Surrogate-model predictions

Task: estimate the ML-predicted HSE06 result for the Co interstitial adjacent to Hf at a site normally held by Al in wurtzite AlN (P63mc).
Answer: binding energy (positive if they attract) (Hf_Al(+1) + Co_i(0) → Hf_Al–Co_i(+1)) 0.62 eV

Q: What does ML-predicted HSE06 give for a nearest-neighbor pair of a H atom at an interstitial site and Be in place of one Si atom in α-quartz SiO2 (P3221)?
A: The binding energy of the +1 complex is 1.31 eV.

Task: estimate the surrogate HSE06 result for a vacancy of Hf next to interstitial Co in monoclinic HfO2 (remark: shallow levels aren't counted).
Answer: thermodynamic -3/-4 level above the valence band 5.2 eV

Task: estimate the surrogate HSE06 result for the In_C substitutional defect paired with the Sc-on-Si substitution at nearest-neighbour distance in 4H-SiC (remark: shallow levels aren't counted).
Answer: energy of the 0/-1 transition above the valence band top 1.67 eV

Task: estimate the ML-estimated HSE06 result for the nearest-neighbour pair of a single Co interstitial and a single Cd atom replacing Cu in cuprite (Cu2O) (remark: shallow levels aren't counted).
Answer: thermodynamic +1/0 level above the valence band 1.2 eV

Task: estimate the surrogate HSE06 result for a nearest-neighbor pair of a Ni interstitial and Nb substituting for In in In0.5Ga0.5As, with In and Ga in alternate (001) planes (the real alloy is mostly random).
Answer: stabilization energy of the pair in Nb_In(0) + Ni_i(0) → Nb_In–Ni_i(0) 0.27 eV

Task: estimate the ML-HSE06 result for the Ru_Ge substitutional defect paired with one Al atom in place of a host Ge atom at nearest-neighbour distance in diamond-cubic Ge (Fd-3m).
Answer: stabilization energy of the pair in Al_Ge(-1) + Ru_Ge(+2) → Al_Ge–Ru_Ge(+1) 0.81 eV

Q: What does surrogate HSE06 give for a P_Ga substitution next to zirconium in place of one gallium atom in alpha-GaN?
A: The binding energy (positive if they attract) (between neutral defects) is 0.64 eV.

Task: estimate the estimated r2SCAN result for interstitial Cr in the 0 charge state in LaAlO3 (R-3c) (rhombohedral).
Answer: hopping barrier for long-range diffusion 1.57 eV

Task: estimate the ML-HSE06 result for a complex of Al on the W site and a H interstitial in bulk 2H-WSe2 (remark: shallow levels aren't counted).
Answer: distance of the 0/-1 level below the conduction band 1.29 eV

Task: estimate the estimated HSE06 result for the first-neighbour pair formed by O on the C sublattice and Co substituting for C in diamond.
Answer: pair binding energy at total charge -2 3.8 eV

Task: estimate the ML-HSE06 result for Li at an interstitial site and P substituting for Al on neighbouring sites in cubic AlAs.
Answer: complex binding energy for total charge +1 0.43 eV